Approximate values: calculated results with some random noise added.

The approximate HSE06 with spin–orbit coupling number for the segregation energy from the bulk of Al for Si in the film (site 1, with 2 Mo and 2 Si as neighbours) at a contact of amorphous Mo0.33Si0.67 on Si, sample 3 is about -1.58 eV.
The predicted segregation energy from the bulk for P substituting for Si in plane 5 (site 1, 4 Si neighbors) at the a-Ti0.33Si0.67/Si interface, sample 1, using approximate HSE06 with spin–orbit coupling, is -0.29 eV.
The predicted segregation energy from the bulk for the antimony interstitial at site 2 (4 Zr and 5 Si neighbours) in an amorphous Zr0.50Si0.50 contact layer on silicon (sample 2), using approximate r2SCAN (VASP, unrelaxed), is about 1.7 eV.
Note on the P-doped a-Ti0.50Si0.50/Si contact (sample 8, dopant on Si site 13 in the film, coordination 6 Ti + 1 Si): segregation energy from the bulk with approximate r2SCAN (Ansatz, unrelaxed, k points: 2) is about -1.1 eV.
The table lists the approximate HSE06 with spin–orbit coupling segregation energy from the bulk for P for Si in plane 5 (site 1, with 4 Si as neighbours) at a contact of amorphous Co0.50Si0.50 on Si, sample 1 as -0.8 eV.
Using approximate r2SCAN (Ansatz, on VASP's structure), we find that the segregation energy from the bulk for B_Si at the a-Ti0.50Si0.50/Si contact (sample 10, plane 1, site 1, neighbours: 1 Ti, 4 Si) is about -0.58 eV.
Result for P for Si in plane 4 (site 1, with 4 Si as neighbours) at a contact of amorphous Ti0.50Si0.50 on Si, sample 3, approximate HSE06 with spin–orbit coupling level, segregation energy from the bulk: 0.0 eV.
Within approximate r2SCAN (VASP, relaxed, cells: 2, spin orbit: False), the segregation energy from the bulk for Sn substituting for Si in plane 4 (site 1, 4 Si neighbors) at the a-Zr0.50Si0.50/Si interface, sample 2 comes to about 0.17 eV.
Evaluating the segregation energy from the bulk for S substituting for Si in plane 2 (site 1, 4 Si neighbors) at the a-Ti0.50Si0.50/Si interface, sample 19 with approximate r2SCAN (Ansatz, on VASP's structure, k points: 4) gives about -2.3 eV.
Note that the approximate r2SCAN (VASP, relaxed) segregation energy from the bulk for Ga for Si in plane 3 (site 1, with 4 Si as neighbours) at a contact of amorphous Ti0.50Si0.50 on Si, sample 1 is -0.9 eV.
As for P for Si in the film (site 19, with 7 Ti, 1 Ge and 1 Si as neighbours) at a contact of amorphous Ti0.50(Si,Ge)0.50 on Si0.5Ge0.5, wide sample 3, the segregation energy from the bulk with approximate HSE06 with spin–orbit coupling comes out at -1.3 eV.
For sample 2 of the junction between Si0.5Ge0.5 and amorphous Ti0.33(Si,Ge)0.67 with B in place of Ge (atomic layer 1, site 3, first coordination shell: 1 Ti, 2 Ge, 1 Si), the segregation energy from the bulk expected from approximate r2SCAN (Ansatz, on VASP's structure) is about 0.3 eV.
Using approximate r2SCAN (VASP, relaxed), we find that the segregation energy from the bulk for Ga substituting for Si in plane 3 (site 1, 4 Si neighbors) at the a-Ti0.33Si0.67/Si interface, sample 1 is -0.22 eV.
Approximate r2SCAN (VASP, relaxed) predicts the segregation energy from the bulk for the carbon interstitial at site 1 (2 Ti and 2 Si neighbours) in an amorphous Ti0.50Si0.50 contact layer on silicon (sample 7) to be about -0.98 eV.
Density functional theory with approximate r2SCAN (VASP, relaxed, k points: 4) puts the segregation energy from the bulk for the phosphorus impurity replacing the silicon atom at site 3 (surrounded by 4 Ti and 2 Si) in atomic plane 1 of sample 6 of an amorphous Ti0.50(Si,Ge)0.50 contact to Si0.5Ge0.5 at about -1.32 eV.
With the approximate HSE06 with spin–orbit coupling functional, the segregation energy from the bulk for S for Si in plane 5 (site 4, with 4 Si as neighbours) at a contact of amorphous Ti0.50(Si,Ge)0.50 on Si0.5Ge0.5, wide sample 5 works out to -0.7 eV.
The entry for P substituting for Si in plane 3 (site 3, 4 Si neighbors) at the a-Co0.50Si0.50/Si interface, sample 2 records the approximate r2SCAN (VASP, relaxed, k points: 4) segregation energy from the bulk as -0.70 eV.
Turning to B substituting for Si in plane 4 (site 4, 4 Si neighbors) at the a-Ti0.50Si0.50/Si interface, sample 14, the approximate HSE06 with spin–orbit coupling segregation energy from the bulk amounts to -0.8 eV.
